Machine-learning estimates, not calculations

compound, method, remark, ideal work of separation [J/m2]
Pm-3m ScPt(111) on P4/nmm Ta2Se(001), ML-predicted r2SCAN+rVV10, -, 1.2
Fddd TiGe2(001) on R-3c Ti2O3(0001), ML-predicted r2SCAN+rVV10, -, 2.5
trigonal MgCl2(0001)/tetragonal CaCrO4(100), ML-predicted r2SCAN+rVV10, -, 0.2
R-3m Bi3Se4(0001) on Fm-3m LiF(100), ML-predicted r2SCAN+rVV10, this method failed a lab check: work of separation, 0.2